Predictions of a model fitted to DFT for real and hypothetical materials

crystal	space group	system	theory	result
ordered ScS0.25Se0.75	P-3m1	(10-10) slab	an ML model of the study of adsorption in HSE06+D4 (starting from r2SCAN's structures)	HSE06+D4 adsorption energy of sulfur -2.65 eV
ScWO4	Pn-3	(100) slab	ML-r2SCAN	meta-GGA (r2SCAN) adsorption energy for *H -0.11 eV
W3Ge	Pmmn	(001) slab	ML-RPBE	DFT-RPBE adsorption energy E_ads of S -1.94 eV
SiRh7	Fm-3m	(111) surface	ML-RPBE	RPBE Ead(OH) 0.16 eV
O3ZrN4	Cmmm	(101) surface	ML-RPBE	DFT-RPBE adsorption energy E_ads of N 2.22 eV
Ir16Ni13	I-43m	(110) slab	ML-RPBE	DFT-RPBE adsorption energy E_ads of H -0.53 eV
In4ZnO9	P2/c	(010) slab	ML-RPBE	DFT-RPBE adsorption energy E_ads of H -1.36 eV
Ti2Ge	I4/mcm	(310) slab	an ML model of the study of adsorption in HSE06 (starting from r2SCAN's structures)	HSE06 adsorption energy of H -1.27 eV